# Values estimated by a neural network for possibly hypothetical materials

We ran ML-r2SCAN on the (110) surface of GeP2 (germanium diphosphide) (#205) and found that its γ_surf is 0.60 J/m2. We ran ML-DD-RSH-CAM with spin-orbit coupling on ZnMg3Se4 (#121) and found that its predicted Eg is 4.08 eV. We ran an ML model of a dielectric-dependent hybrid+SOC on the KTaO3–PbSn0.5Hf0.5O3 heterointerface (substrate: LaGaO3(001)) (remark: this method failed a lab check) and found that its CBO (PbHf0.5Sn0.5O3 − KTaO3) is 0.31 eV. When the (101) surface of Si2Ge2P4Pb (Pnma) is calculated with ML-RPBE, the carbon adsorption energy calculated with the RPBE functional is 3.72 eV. When MoRu on an a-HfSiO4 substrate is calculated with ML-r2SCAN (remark: a learned potential made the glass), the unrelaxed work of adhesion is 1.51 J/m2. We ran ML-r2SCAN on 3C-SiC (100) with a LaC2 overlayer and found that its specific interface energy γi is 1.58 J/m2. When Sc2Al4WO12 (R-3) (temperature: 300) is calculated with ML-r2SCAN, the Tr(κL)/3 of the isotopically pure material at room temperature (BTE, r2SCAN functional) is 10.4 W/m·K. We ran ML-r²SCAN with HSE06 band edges on Cd on Ge's site in MgCd3Cu8Ge4S16 (P4mm) (remark: further charges may be stable) and found that its acceptor ionization energy (1-/0) is 0.16 eV. When YbLaO3 perovskite is calculated with ML-r2SCAN, the me* is 30 m_0. When a RuO2 (110) contact to ML WSi2N4 is calculated with ML-r²SCAN+rVV10, the rigid work of separation is 0.41 J/m2. We ran ML-r²SCAN+rVV10 on cubic Xe (100) grown on tetragonal ZrO2 (101) (remark: this method failed a lab check) and found that its interfacial work of separation is 0.18 J/m2. When the fluorite-type HgF2 (110)/pyrite-type PtAs2 (110) heterointerface is calculated with ML-r²SCAN+rVV10 with HSE06 band edges, the VBO (HgF2 − PtAs2) is -2.05 eV.